Estimates, from a fitted model

Each compound, then its ML-estimated total thermal conductivity [W/(m K)]
cubic ordered Cd0.25Zn0.75Te [F-43m] = 3.71
Na2LiSc3F12 = 3.43
AgCa4La3O9 [Ama2] = 1.69
rhombohedral Mn0.9312V0.0388Fe0.02Cu0.005CO3 [R-3c] = 4.71
Al0.31Ga0.69N = 32.9
ZrP3 = 10.6
Cd0.8Sr0.2F2 = 1.54
Li1.5Ag0.5O = 3.40